Q: What does ML-r2SCAN with HSE06 band edges give for O vacancy in Zn2OSe (I-42d) (in the growth that favours it most) (remark: further charges may be stable)?
A: The formation energy (E$_F$ = E$_g$/2) is 0.67 eV.

Task: estimate the ML-r2SCAN result for the AlGaAs$_2$(110)–niobium monoxide interface.
Answer: interface energy -0.50 J m⁻²

Task: estimate the ML-r2SCAN result for YZrScCuRh (P4/mbm).
Answer: intraband plasma frequency 3.29 eV

Q: What does ML-r2SCAN give for the (001) face of Ba$_3$CoO$_5$ (P4/ncc, No. 130)?
A: The ionisation energy is 2.99 eV.

Task: estimate the ML-r2SCAN result for Ga$_2$TiSi$_3$ (Pn-3m, No. 224).
Answer: formation energy -0.05 eV atom⁻¹

Task: estimate the ML-r2SCAN+rVV10 with HSE06 band edges result for rhombohedral LiRhO$_2$(0001) on t-HfO$_2$(101).
Answer: valence-band offset (LiRhO$_2$ minus HfO$_2$) 3.62 eV

Q: What does ML-r2SCAN with HSE06 band edges give for the gallium antimonide (110)–nickel triphosphide interface (remark: this method failed a lab check)?
A: The Schottky barrier height for electrons is 0.32 eV.

Q: What does ML-HSE06 give for O vacancy in Na2WO3 (P-3) (remark: further charges may be stable)?
A: The (1+/0) CTL above the VBM is 0.79 eV.

Task: estimate the ML-r2SCAN+rVV10 with HSE06 band edges result for rhombohedral RbLaO$_2$(10-14) on hexagonal molybdenum ditelluride (0001).
Answer: valence-band offset (RbLaO$_2$ minus MoTe$_2$) -0.19 eV

Q: What does ML-r2SCAN+rVV10 give for thallium(0001) in contact with calcite-type calcium carbonate (10−14) (remark: this method failed a lab check)?
A: The ideal work of separation (W$_{sep}$) is 0.35 J m⁻².

Task: estimate the ML-r2SCAN+rVV10 result for PbLaO$_2$(NO$_3$) (Cm, No. 8) (remark: without LO-TO splitting).
Answer: highest-frequency Γ mode without LO–TO splitting 1417 cm^-1

Task: estimate the ML model of a dielectric-dependent hybrid + SOC result for Ba0.5Pb0.5Sn0.5Ti0.5O3/La0.5Y0.5LuO3 on KTa0.75Nb0.25O3(001) (remark: this method failed a lab check).
Answer: valence-band offset (Ba$_{0.5}$Pb$_{0.5}$Sn$_{0.5}$Ti$_{0.5}$O$_3$ minus La$_{0.5}$Y$_{0.5}$LuO$_3$) -0.17 eV

Q: What does ML-r2SCAN+rVV10 give for C$_{12}$H$_{18}$N$_8$O$_2$ (P-1, No. 2)?
A: The hole effective mass is 7.5 m₀.

Task: estimate the ML-r2SCAN result for an isolated Mo solute atom in Pd (P6$_3$/mmc, No. 194).
Answer: impurity solution energy relative to its pure element -0.71 eV

Task: estimate the ML-r2SCAN with hybrid band edges result for amorphous Y0.8La0.2O1.5 on 4H-SiC (remark: a learned potential made the glass; this method failed a lab check).
Answer: conduction-band offset (Y$_{0.8}$La$_{0.2}$O$_{1.5}$ minus 4H-SiC) -0.10 eV

Task: estimate the ML-HSE06 result for CoNi2Rh (I4/mmm).
Answer: estimated band-gap energy 0.00 eV

Task: estimate the ML-DD-r2SCANH with spin-orbit coupling result for Ge$_4$Si$_5$O$_{18}$ (C2, No. 5).
Answer: estimated band-gap energy 9.06 eV

Task: estimate the ML-r2SCAN result for CuNb$_2$O$_6$ (P-1, No. 2).
Answer: CBM effective mass 6.4 m₀

Q: What does ML-r2SCAN+rVV10 with HSE06 band edges give for hexagonal lithium phosphide (0001) on hexagonal Sr$_3$GaN$_3$(0001)?
A: The valence-band offset (Li$_3$P minus Sr$_3$GaN$_3$) is 0.87 eV.

Q: What does ML-r2SCAN give for Mn in Ag at 800 K?
A: The Gibbs energy of GB segregation is -0.01 eV.

Q: What does ML-r2SCAN give for Sr$_5$Mn$_5$Ni$_2$BiSb (I-42m, No. 121)?
A: The formation energy is -0.32 eV atom⁻¹.

Task: estimate the ML-r2SCAN result for CaMg5Ta2O2N6 (Imm2).
Answer: static dielectric constant ε$_0$ 48.8

Q: What does ML-r2SCAN give for Rb$_3$PdH$_5$ (P4/mbm, No. 127)?
A: The hole effective mass is 1.17 m₀.

Task: estimate the ML-r2SCAN+U result for a neutral protactinium vacancy defect (Vac$_\text{Pa}$) in KPaO$_3$ (R-3c, No. 167) (Pa-rich).
Answer: formation energy 16.19 eV